Within ML-DFT (r2SCAN), the (11-20) surface plane of trigonal GeC (germanium carbide) (#156) (from the bulk band edges) is found to have an ionization potential of 5.6 eV.